These notes report only estimates from a machine-learned model of what the named methods would give, not calculations or measurements. Some random noise has been added.

The estimated HSE06 pair binding energy (neutral charge states, negative if unbound) for one C atom in place of a host O atom next to Si occupying one O site in TiO2 (P42/mnm) is about 0.92 eV.
Using estimated HSE06, we find that the interstitial-to-cluster binding energy for a monovacancy with three Bi substituted in its first shell in Ge with interstitial vanadium attached (remark: all defects neutral) is 1.3 eV.
Entry for a film of Ag(001) on RuB2(110) (ruthenium diboride structure) with Cl at 6.1 atoms per nm² at the interface (remark: not checked against measurements): estimated r2SCAN relaxed separation work (lower of the values for leaving the impurity on the film or on the substrate) = 0.2 J/m².
For a single Cl atom replacing O next to Cr at a site normally held by Zr in ZrO2 (P21/c), the defect binding energy (pair and separate parts all uncharged, positive means bound) at the estimated HSE06 level of theory is about 4.8 eV.
The predicted pairing energy (isolated neutral defects minus neutral pair, positive if bound) for the W interstitial adjacent to an interstitial Ni atom in rutile SnO2, using estimated HSE06, is about 0.3 eV.
Estimated r2SCAN | the Zr interstitial at an interface site in the Ca5Ge3 (relaxed from COD 1525750)/Si(110) stack (remark: an idealized interface) | segregation energy per atom (most stable interface position minus a position inside the semiconductor) | about -0.97 eV
The short answer is that the estimated HSE06 attachment energy (one extra neutral interstitial joining a neutral cluster, positive if bound) for an extra B atom between lattice sites added to the vacancy-centred AsV cluster in Si (Fd-3m) is 7.0 eV.
The estimated HSE06 data give the binding energy (separated minus paired, all defects neutral) for the 1NN complex of Te substituting for O with interstitial F in β-Ga2O3 as 0.1 eV.
What does estimated HSE06 give for the binding energy of a complex of Na at an interstitial site and Fe occupying one Si site at nearest-neighbour separation in silicon (remark: all defects neutral)? 1.4 eV.
The predicted defect binding energy (pair and separate parts all uncharged, positive means bound) for an interstitial Co atom and interstitial Mo on neighbouring sites in Ge, using estimated HSE06, is 1.2 eV.
For the TiN(001)/rhombohedral perovskite-type LaAlO3(11-20) junction incorporating 4.9e14 atoms/cm² of F (remark: this method failed a lab check: a work of adhesion's change between two substrates), estimated r2SCAN+rVV10 gives the relaxed work of separation (impurity left on the energetically preferred surface) as about 1.9 J/m².
We consider the defect in silicon made by adding one Zr atom in an interstitial position to a vacant site bordered by two Be in substitutional positions, for which the estimated HSE06 attachment energy (one extra neutral interstitial joining a neutral cluster, positive if bound) is about 3.5 eV.
The estimated r2SCAN result for the dopant segregation energy (positive if the dopant prefers the semiconductor interior to every interface site) of the Ru_i defect located at the Si(110)/PtSn boundary (remark: an idealized interface) is -1.8 eV.
With estimated HSE06, the interstitial trapping energy for a cluster of four Ga substituted next to a vacancy in germanium with an interstitial Cr atom attached (remark: all defects neutral) is 2.1 eV.
If estimated HSE06 is used for the vacancy-dopant cluster Al3MgV in Si (Fd-3m), the resulting total complex binding energy (summed formation energies of the neutral constituents minus that of the neutral cluster) is 5.24 eV.
According to estimated HSE06, the neutral-pair binding energy for one N atom in place of a host P atom in the first coordination shell of Ba at a site normally held by Ga in GaP equals 1.6 eV.
For a single Te atom replacing Ge at the interface that Ge(110) forms with In (remark: an idealized interface), the dopant segregation energy (positive if the dopant prefers the semiconductor interior to every interface site) expected from estimated r2SCAN is -2.04 eV.
